Calculated results with some random noise added

When a F substitutional on O paired with a vacant Si site in zircon-type HfSiO4 is calculated with approximate hybrid DFT (HSE06) (remark: the host may rearrange around F_O–v_Si(+2); a lower state of F_O–v_Si(+2) may be missing; F_O–v_Si can rearrange into a lower defect; v_Si(+2) can rearrange into a lower defect; the host may rearrange around v_Si(+2); v_Si can rearrange into a lower defect), the pair binding energy (Fermi energy at the valence band edge, positive = bound) is 3.01 eV.

We ran approximate hybrid DFT (HSE06) on a C substitutional on O paired with an Y substitutional on Zr in ordered Hf0.5Zr0.5O2 in #7 (an ordered alloy) and found that its pair binding energy (C(O)⁻ + Y(Zr)⁻ → (C(O)–Y(Zr))²⁻, positive = bound) is -0.37 eV.

We ran approximate hybrid DFT (HSE06) on a Ga substitutional on Zr paired with a Nb substitutional on Zr in baddeleyite (ZrO2) and found that its pair binding energy (Ga(Zr)⁻ + Nb(Zr)⁺ → (Ga(Zr)–Nb(Zr))⁰, positive = bound) is 0.81 eV.

When a N antisite on the O site paired with an O antisite on the N site in sinoite (Si2N2O) is calculated with approximate hybrid DFT (HSE06), the pair binding energy (neutral pair from neutral constituents, positive = bound) is 3.19 eV.

We ran approximate hybrid DFT (HSE06) on an In substitutional on Hf paired with a Mg substitutional on Hf in monoclinic HfO2 (remark: the host may rearrange around In_Hf–Mg_Hf(0)) and found that its pair binding energy (neutral pair from neutral constituents, positive = bound) is 0.72 eV.

When a C substitutional on Si paired with a P substitutional on Si in beta-Si3N4 is calculated with approximate hybrid DFT (HSE06), the pair binding energy (C(Si)²⁻ + P(Si)⁻ → (C(Si)–P(Si))³⁻, positive = bound) is 1.46 eV.

When an O substitutional on N paired with a vacant N site in wurtzite GaN is calculated with approximate hybrid DFT (HSE06), the pair binding energy (O(N)⁺ + Va(N)⁻ → (O(N)–Va(N))⁰, positive = bound) is 1.18 eV.

When Sn on Ga's site next to a vacancy of In in InGaZnO4 in P2/m (an ordered alloy) is calculated with approximate hybrid DFT (HSE06) (remark: Sn_Ga–v_In(+2) can rearrange into a lower defect; the host may rearrange around Sn_Ga–v_In(+2); a lower state of Sn_Ga–v_In(+2) may be missing; Sn_Ga–v_In can rearrange into a lower defect; the host may rearrange around v_In(0)), the pair binding energy (Fermi energy at the valence band edge, positive = bound) is 0.67 eV.

We ran approximate hybrid DFT (HSE06) on O on As's site next to a vacancy of As in zinc-blende GaAs in F-43m (remark: the host may rearrange around O_As–v_As(0); O_As–v_As can rearrange into a lower defect; v_As can rearrange into a lower defect) and found that its pair binding energy (O(As)⁺ + Va(As)⁻ → (O(As)–Va(As))⁰, positive = bound) is 1.45 eV.

We ran approximate hybrid DFT (HSE06) on a Be substitutional on B paired with a vacant N site in h-BN in #194 and found that its pair binding energy (Be(B)⁻ + Va(N)⁰ → (Be(B)–Va(N))⁻, positive = bound) is 1.81 eV.

We ran approximate hybrid DFT (HSE06) on a vacancy of O next to a vacancy of O in bixbyite In2O3 in Ia-3 and found that its pair binding energy (Fermi level at the host's own trapped hole's level, positive = bound) is -1.07 eV.

When H in an interstitial position paired with H in an interstitial position in α-BeO is calculated with approximate hybrid DFT (HSE06), the pair binding energy (Fermi energy at the conduction band edge, positive = bound) is -0.14 eV.